Estimates, from a fitted model

The ML-estimated static dielectric constant ε(0) of CaLa<sub>0.92</sub>Nd<sub>0.08</sub>GaO<sub>4</sub> is 18.6 at ambient temperature.

The ML-estimated highest optical phonon frequency of monoclinic C<sub>6</sub>H<sub>4</sub>MnN<sub>2</sub>O<sub>2</sub> (P2<sub>1</sub>, #4) is 2995 cm-1 at ambient temperature.